Calculated results with some random noise added

α-Al2O3, complex of a C_Al substitution and a La_Al substitution by approximate HSE06 -> E_B (neutral) 0.82 eV
β-Ga2O3 (C2/m), Ge at a site normally held by Ga next to Fe substituting for Ga by approximate HSE06 -> binding energy for all-neutral constituents 1.2 eV
4H-SiC, complex of substitutional phosphorus on the carbon sublattice and the silicon vacancy by approximate HSE06 (remark: P_C–v_Si(0) can rearrange into a lower defect; P_C–v_Si can rearrange into a lower defect; v_Si can rearrange into a lower defect) -> binding energy (Fermi level at the valence band's top) 1.58 eV
C (Fd-3m), one S atom in place of a host C atom in the first coordination shell of a single C interstitial by approximate HSE06 -> stabilization energy of the pair in S_C(+2) + C_i(0) → S_C–C_i(+2) 0.85 eV
HfZrO4 (Pc), substitutional Al on the Hf sublattice paired with Sc at a Hf site, an ordered alloy by approximate HSE06 (remark: the host may rearrange around Al_Hf–Sc_Hf(0)) -> E_B (neutral) 1.15 eV
monoclinic HfO2 (P21/c), Sn substituting for Hf and F at a site normally held by O on neighbouring sites by approximate HSE06 -> energy lowering upon pairing, F_O(+1) + Sn_Hf(0) → F_O–Sn_Hf(+1) 0.07 eV
Si-I, substitutional S on the Si sublattice beside a C_Si substitution by approximate HSE06 -> fixed-charge binding energy for C_Si(0) + S_Si(0) → C_Si–S_Si(0) 1.78 eV
InGaZnO4 (P2/m), first-neighbour pair formed by an interstitial F atom and Sn at a site normally held by Ga, an ordered alloy by approximate HSE06 (remark: F_i can rearrange into a lower defect) -> binding energy for E_F pinned at the conduction band's bottom 1.37 eV
alpha-quartz SiO2 (P3221), N at a site normally held by O adjacent to one Cu atom in an interstitial position by approximate HSE06 (remark: the host may rearrange around N_O–Cu_i(-2); the host may rearrange around Cu_i(-1)) -> stabilization energy of the pair in N_O(-1) + Cu_i(-1) → N_O–Cu_i(-2) 0.73 eV
bixbyite Y2O3, Zr_Y-O_i pair by approximate HSE06 -> stabilization energy of the pair in Zr_Y(+1) + O_i(+1) → Zr_Y–O_i(+2) -0.31 eV
zinc-blende SiGe (F-43m), As atom occupying a Si site beside an As atom occupying a Si site, an ordered alloy by approximate HSE06 (remark: As_Si–As_Si can rearrange into a lower defect) -> binding energy in the neutral charge state -0.1 eV